Estimated by a model fitted to DFT

Compound; Theory; Remark; Result
monoclinic MoO2(10-1) on monoclinic Sr2B2O5(101); estimated r²SCAN+rVV10; this method failed a lab check: work of separation; separation work 0.66 J/m2
tetragonal TiAl(001) on orthorhombic CaTi2O4(001); estimated r²SCAN+rVV10; -; separation work 2.88 J/m2
orthorhombic PdSe2(001) on orthorhombic Sb2Se3(100); estimated r²SCAN+rVV10; -; separation work 0.29 J/m2
Fm-3m Al(100) on I4/mcm RbN3(101); estimated r²SCAN+rVV10; this method failed a lab check: work of separation; separation work 0.39 J/m2
P-3m1 TiSe2(0001) on I4/mmm Ba2PbO4(001); estimated r²SCAN+rVV10; this method failed a lab check: work of separation; separation work 0.47 J/m2
P6/mmm CoSn(10-10) on I4/mmm TiAl3(112); estimated r²SCAN+rVV10; -; separation work 3.16 J/m2
monoclinic SrAl4O7(001) on cubic SnTe(110); estimated r²SCAN+rVV10; -; separation work 0.96 J/m2
orthorhombic ScGe2(010) on cubic Au(111); estimated r²SCAN+rVV10; -; separation work 2.5 J/m2
Pnma Ir2Si(100) on I4/mmm SrGa4(101); estimated r²SCAN+rVV10; -; separation work 3.48 J/m2
cubic Mo(111) on cubic Cu3Au(111); estimated r²SCAN+rVV10; -; separation work 3.39 J/m2
cubic Ac(110) on tetragonal YSi2(103); estimated r²SCAN+rVV10; -; separation work 1.82 J/m2
Pnma CaTiO3(010) on P63/mmc SrAgP(10-10); estimated r²SCAN+rVV10; -; separation work 0.69 J/m2
Fm-3m InTe(111) on P6322 Ni3N(0001); estimated r²SCAN+rVV10; -; separation work 2.15 J/m2
cubic NdZn(110) on cubic SrMnO3(100); estimated r²SCAN+rVV10; this method failed a lab check: work of separation; separation work 3.33 J/m2
tetragonal Cs2HgO2(001) on cubic BP(100); estimated r²SCAN+rVV10; -; separation work 0.52 J/m2
cubic YB12(111) on cubic HfB12(111); estimated r²SCAN+rVV10; -; separation work 6.63 J/m2
cubic YNi2(111) on monoclinic BiSe2(100); estimated r²SCAN+rVV10; this method failed a lab check: work of separation; separation work 2.85 J/m2
cubic ZrB12(110) on hexagonal V2AlC(0001); estimated r²SCAN+rVV10; -; separation work 5.16 J/m2
Zn(0001)/SrSnO3(001); estimated r²SCAN+rVV10; this method failed a lab check: a work of adhesion's change between two substrates; ideal work of separation (W_sep) 1.21 J/m2
rhombohedral Ni3C(01-12) on tetragonal Pt2Si(101); estimated r²SCAN+rVV10; -; separation work 3.63 J/m2
cubic CaSe(100) on tetragonal AlInAs2(001) [zincblende (100)]; estimated r²SCAN+rVV10; -; separation work 0.8 J/m2
tetragonal Ba2Nb5O9(001) on tetragonal Ca4Sb2O(001); estimated r²SCAN+rVV10; this method failed a lab check: work of separation; separation work 0.89 J/m2
Cmcm CrB(021) on Fm-3m LaN(100); estimated r²SCAN+rVV10; this method failed a lab check: work of separation; separation work 3.49 J/m2
Fm-3m Ca(100) on P63/mmc WS2(0001); estimated r²SCAN+rVV10; this method failed a lab check: work of separation; separation work 1.19 J/m2